Estimates, from a fitted model

Columns: ML-estimated stiffness coefficient C44 [GPa]; ML-estimated Debye temperature [kelvin]; ML-estimated bulk modulus [GPa]; ML-estimated formation energy [eV/at.]; ML-estimated volume per atom [Å³/atom]
B0.75Sr0.25MnO3 is 53 530 137 -2.5 10.22
Cs5SnF8 is 7.7 168 23.3 -2.9 23.7
Ga0.56Ir0.44 is 64 272 200 -0.46 14.80
EuRu2Si2 is 68 310 103 -0.8 17.39
HoNi2B2N0.06C0.94 is 63 425 193 -0.53 10.78
Dy2Si2Te7 is 15.2 171 29.5 -0.80 31.6
EuNb0.04O3Ti0.96 is 108 533 186 -3.5 12.00
SmAsS4 is 21.6 249 40.0 -1.0 23.9
HfPt2 is 95 243 209 -1.1 16.83
FeRhCu is 94 355 174 -0.06 12.79
LiCoCl3 is 8.3 240 25.0 -1.5 20.1
Fe1.98Ni2.02 is 114 432 175 -0.05 11.43
CsLi2 is 2.17 114 5.0 0.02 44.1
LaV2 is 14.1 180 68 0.10 20.5
DyAl3 is 69 402 77 -0.45 19.27
SrIr is 17.6 168 66 -0.20 26.7